Neither calculated nor measured, every value below is a machine-learned model's estimate of what the named method would find. Some random noise has been added.

If surrogate HSE06 is used for a pair of adjacent defects in SiGe comprising a single Na interstitial and an extra O atom between lattice sites, the resulting pair binding energy (neutral charge states, negative if unbound) is 1.0 eV.
For an extra Ag atom between lattice sites held at the vacancy-dopant cluster Ga2V in Si (Fd-3m), the surrogate HSE06 trap binding energy (last interstitial only, all species neutral, positive if trapped) is 4.1 eV.
With surrogate HSE06, the pair binding energy for Bi occupying one Ge site adjacent to Bi substituting for Ge in SiGe, ordered as zinc blende (the real alloy is random) (remark: all defects neutral) is 0.4 eV.
Note on the defect in silicon made by adding the Co interstitial to a monovacancy with four As substituted in its first shell (remark: all defects neutral): binding energy of the added interstitial with surrogate HSE06 is 1.89 eV.
In the surrogate HSE06 description of the 1NN complex of vanadium at an interstitial site with W at a site normally held by Ge in Ge, the pairing energy (isolated neutral defects minus neutral pair, positive if bound) is 2.4 eV.
System: a single Mn interstitial trapped by a vacant site bordered by two As in substitutional positions in Ge; functional: surrogate HSE06; incremental binding energy (separate cluster and interstitial minus the combined complex, all neutral): 3.0 eV.
The defect-defect binding energy for one As atom in place of a host Ge atom adjacent to an empty Ge lattice site in SiGe, ordered as zinc blende (the real alloy is random) (remark: all defects neutral), according to surrogate HSE06, is about 1.6 eV.
The surrogate HSE06 complex binding energy (sum of the two neutral formation energies minus that of the neutral pair) for a complex of Ag at a site normally held by Ge and one Ni atom in an interstitial position at nearest-neighbour separation in Ge is 1.2 eV.
With the surrogate HSE06 functional, the neutral binding energy (referenced to the two isolated neutral defects, positive if pairing is favoured) for the Pt_i defect immediately neighbouring the Ag-on-Si substitution in SiGe, ordered as zinc blende (the real alloy is random) works out to 1.6 eV.
Entry for substitutional Sr on the Si site paired with substitutional Au at nearest-neighbour distance in Si: surrogate HSE06 pair binding strength (energy by which the neutral pair lies below its separate neutral constituents) = about 1.85 eV.
The surrogate HSE06 prediction for the incremental binding energy (separate cluster and interstitial minus the combined complex, all neutral) of a complex of one vacancy and one Al on adjoining lattice sites in Ge (Fd-3m) after capturing one N atom in an interstitial position is 3.7 eV.
Modelling SiGe, ordered as zinc blende (the real alloy is random) with Br on the Ge sublattice sitting right next to Ta substituting for Ge with surrogate HSE06, one finds that the pair binding energy (energy of the isolated neutral defects minus that of the neutral pair) is 1.2 eV.
Using surrogate HSE06, we find that the pair dissociation energy (energy needed to split the neutral pair into isolated neutral defects) for an extra C atom between lattice sites and a substitutional W atom on neighbouring sites in silicon is 2.9 eV.
The surrogate HSE06 result for the incremental binding energy (separate cluster and interstitial minus the combined complex, all neutral) of Hf at an interstitial site attached to a vacancy whose nearest neighbours include one Al in germanium is 2.81 eV.
Surrogate HSE06 | a vacant site bordered by three Al and one S in substitutional positions in silicon (remark: all defects neutral) | cumulative binding energy | 6.1 eV
The predicted total binding energy (energy released on assembling the neutral cluster from isolated neutral defects) for a vacancy decorated with three Bi and one Sn on adjacent substitutional sites in Ge (Fd-3m), using surrogate HSE06, is about 5.1 eV.
Next is Pt at an interstitial site and one Zr atom in an interstitial position in adjacent positions in the silicon lattice, where surrogate HSE06 puts the pair binding strength (energy by which the neutral pair lies below its separate neutral constituents) at 1.46 eV.
